{"compound": "NaLi3Si6", "space_group": "Pnma", "method": "ML-HSE06", "estimated VBM–CBM gap [eV]": 0.6}
{"compound": "TiSb2(110)/MgF2(100)", "method": "ML-r2SCAN+rVV10", "remark": "this method failed a lab check", "W_sep [J m⁻²]": 0.5}
{"compound": "InNiAg2F7", "space_group": "Imma", "method": "ML-HSE06", "estimated VBM–CBM gap [eV]": 3.2}
{"compound": "CdNa4P2", "space_group": "C2", "system": "(10-1) slab", "method": "ML-r2SCAN+rVV10", "valence band maximum below the vacuum level [eV]": 2.9}
{"compound": "Al4CoGe", "space_group": "I4/mcm", "method": "ML-PBEsol", "estimated VBM–CBM gap [eV]": 0.0}
{"compound": "SrTiO3/Bi0.5Y0.5GaO3 heterojunction, coherently strained to (001)-oriented SrTiO3", "method": "an ML model of a dielectric-dependent hybrid + spin-orbit coupling", "remark": "this method failed a lab check", "barrier height for holes going from SrTiO3 to Y0.5Bi0.5GaO3 [eV]": -0.7}
{"compound": "amorphous aluminum hafnium silicon oxynitride (Al0.5Hf0.33Si0.17O1.167N0.389)", "method": "ML-r2SCAN+rVV10", "remark": "a learned potential made the glass", "formation energy per atom [eV per atom]": -2.8}
{"compound": "RuSeS", "space_group": "P213", "system": "(210) slab", "method": "ML-r2SCAN", "valence band maximum below the vacuum level [eV]": 5.1}
{"compound": "Pd2Si on an In2AsP(110) substrate", "method": "ML-r2SCAN with HSE06 band edges", "remark": "this method failed a lab check", "Schottky barrier to the conduction band [eV]": 0.0}
{"compound": "KLi5S3", "space_group": "Imm2", "method": "ML-HSE06", "estimated VBM–CBM gap [eV]": 4.3}
{"compound": "BiVNb2Sb2O12", "space_group": "P-1", "method": "ML-r2SCAN and r2SCAN+rVV10", "total (electronic + ionic) dielectric constant": 40}
{"compound": "Al4Br3Cl3", "space_group": "Cmcm", "method": "ML-r2SCANh", "total (electronic + ionic) dielectric constant": 7}
{"compound": "VCuLi2Se2S2", "space_group": "P2", "method": "ML-HSE06", "estimated VBM–CBM gap [eV]": 2.1}
{"compound": "a-Sc0.52La0.32Al0.16Ox", "method": "an ML model of a learned potential", "ρ_mass [g/cc]": 4.7}
{"compound": "amorphous SiO2/HfO2 with a mixed-oxide dipole layer (50% Nb, 50% Ho)", "method": "ML-r2SCAN", "remark": "a learned potential made the glass; this method failed a lab check; the HfO2 is largely crystalline", "V_th shift [V]": -0.14}
{"compound": "Na3MnO3", "space_group": "P21/c", "method": "ML-r2SCAN+U", "shear modulus G [GPa]": 35}